ML-r²SCAN predicts that Li2 O4 Pb3 (10-17) [R-3m] has an ionization potential (IP) of 4.61 eV.

ML-r²SCAN predicts that Lu1 O6 Y3 (111) [Ia-3] has an ionization potential (IP) of 5.63 eV.

ML-r2SCAN+D4 predicts that Ag1 Cu3 I4 (010) [Pmn21] has an ionization potential (IP) of 5.12 eV.

ML-r²SCAN predicts that Na2 O3 Ti1 (100) [Cmc21] has an ionization potential (IP) of 5.00 eV.

ML-r²SCAN predicts that As4 Ca4 Li1 N1 (110) [P213] has an ionization potential (IP) of 3.63 eV.

ML-r²SCAN predicts that the (121) surface of ErAlO3 [Pnma] (remark: 4f levels left out) has an ionization potential (IP) of 6.73 eV.

ML-r²SCAN gives the (110) surface of YCr4InBi2O16 [Pmc21] an ionization potential (IP) of 5.74 eV.

ML-r2SCAN+rVV10 predicts that Ca3 Mg1 Te4 (110) [Pm-3m] has an ionization potential (IP) of 4.73 eV.

ML-r²SCAN gives the (111) surface of Pb2LuAl3O8 [Pn-3m] an ionization potential (IP) of 5.32 eV.

ML-r²SCAN gives Cs4 F6 Mg1 O6 W2 (01-12) [R-3m] an ionization potential (IP) of 5.33 eV.

ML-r²SCAN predicts that Bi1 La1 O4 Zn1 (010) [Pc] has an ionization potential (IP) of 5.38 eV.

ML-r²SCAN predicts that Al1 O6 Sc1 Zn3 (01-18) [R3m] has an ionization potential (IP) of 5.79 eV.

ML-r²SCAN predicts that C1 Cd1 O3 (30-1) [C2] has an ionization potential (IP) of 6.59 eV.

ML-r²SCAN predicts that Ga2 Se5 (231) [I4/m] has an ionization potential (IP) of 5.92 eV.

ML-r2SCAN+rVV10 predicts that the (210) surface of K3Sr2MgAs3O12 [Pnma] has an ionization potential (IP) of 5.79 eV.

ML-r²SCAN predicts that B3 N3 O18 Y4 (131) [C2/c] has an ionization potential (IP) of 7.11 eV.

ML-r²SCAN gives Ca4 O20 Si4 Ti3 Zr1 (11-2) [P-1] an ionization potential (IP) of 6.75 eV.

ML-r²SCAN predicts that Be8 Ca1 Cd7 O16 (100) [I-4] has an ionization potential (IP) of 5.81 eV.

ML-r2SCAN+rVV10 gives Se10 Te2 W3 (120) [P-1] an ionization potential (IP) of 5.09 eV.

ML-r²SCAN gives Pt4 S5 Zn1 (001) [I-4m2] an ionization potential (IP) of 5.43 eV.

ML-r²SCAN predicts that Ba1 Cu2 P2 S6 (011) [P-1] has an ionization potential (IP) of 5.27 eV.

ML-r²SCAN predicts that Ag1 Ca2 Cl8 La1 (112) [I4/mmm] has an ionization potential (IP) of 6.82 eV.

ML-r²SCAN predicts that In1 La1 O1 P1 (11-23) [R-3m] has an ionization potential (IP) of 4.04 eV.

ML-r2SCAN+U predicts that Ca5 Mn1 O6 (021) [C2/m] has an ionization potential (IP) of 3.26 eV.